Compound; Space group; Case; Functional; Remark; Result
Ti3Se4 (titanium selenide); No. 216; (110) surface; ML-r2SCAN+rVV10; -; surface energy per unit area 0.7 J/m2
1L MoS2 in contact with VS2; -; -; ML-r2SCAN+rVV10 with HSE06 band edges; this method failed a lab check; Φ_Bn 1.3 eV
CaSiO3; No. 21; -; ML-DFT-r2SCAN; -; r2SCAN high-frequency relative permittivity 2.7
Al-Co-Ru compound Al15Co7Ru7; No. 15; -; ML-DFT-r2SCAN; -; electrical resistivity at 300 K 18 micro-ohm cm
Gd2Bi4O9 (gadolinium bismuth oxide); No. 5; (100) surface, from the bulk band edges; ML-DFT-r2SCAN; -; ionization potential (IP) 4.4 eV
non-crystalline silicon aluminum oxynitride (Si0.6Al0.4O0.957N0.562); -; -; ML-DFT-r2SCAN; a learned potential made the glass; formation energy -2.2 eV atom⁻¹
CuGa2VN4 (copper gallium vanadium nitride); No. 6; (101) surface; ML-DFT-r2SCAN; -; E_vac − E_F 5.0 eV
Mo3Pt on amorphous ZrO2; -; -; ML-DFT-r2SCAN; a learned potential made the glass; work of separation W_sep without relaxation 2.8 J/m2
Al0.3125Ga0.6875As–In0.6875Ga0.3125As0.3125P0.6875 heterointerface, pseudomorphic on GaAs(110); -; -; ML-HSE06 with spin–orbit coupling; this method failed a lab check; VBO (Al0.3125Ga0.6875As relative to In0.6875Ga0.3125As0.3125P0.6875) -0.1 eV
In0.8125Al0.1875P–In0.6875Al0.3125As heterointerface, pseudomorphic on InP(001); -; -; ML-HSE06 with spin–orbit coupling; this method failed a lab check; VBO (In0.8125Al0.1875P relative to In0.6875Al0.3125As) -0.4 eV
non-crystalline Sn0.64In0.19Hf0.17O1.9; -; -; ML-r2SCAN+rVV10; a learned potential made the glass; formation energy -2.1 eV atom⁻¹
YMgIn2; P2; -; ML-DFT-r2SCAN; -; Drude plasma frequency calculated with r2SCAN 4.1 eV